# Estimates from a network trained on simulations for known or invented materials (not simulated directly)

When BiTcPtO6 in P-31c is calculated with ML-r²SCAN+U, the Poisson ratio is 0.335. We ran ML-r2SCAN on VMg6Mn5 in Cmmm and found that its spin polarisation of current is 42 %. When FrGeH in P21/m, #11 is calculated with ML-r²SCAN+rVV10, the magnetic moment is 0.000 μB/atom. We ran ML-r2SCAN on Ag4Al8AsSr in P1, #1 and found that its mean interband ε2 from 800 to 2500 nm is 48.1. When CuF7GaK2Zn in P-31c, #163 is calculated with ML-r2SCAN, the permittivity at 633 nm (ε2) is 0.1. When MgZnInF7 in P213 is calculated with ML-HSE06, the density is 4.38 g/cm³. We ran ML-r2SCAN on CaNi2O6U in R-3, #148 (at 300 kelvin) and found that its heat capacity weighted anharmonic linewidth percent of frequency is 2.16. When MoO3SeW in P-6m2, #187 is calculated with ML-HSE06, the refractive index is 2.98.